Values estimated by a neural network for real and hypothetical materials (not first-principles results)

Formula	Theory	Remark	Work of interfacial separation [J/m2]
hexagonal WC(101̄0)/tetragonal W₅Si₃(110) interface	ML-r2SCAN+rVV10	this method failed a lab check	5.0
hexagonal LaGa₂(0001)/trirutile MgTa₂O₆(101) interface	ML-r2SCAN+rVV10	this method failed a lab check	1.8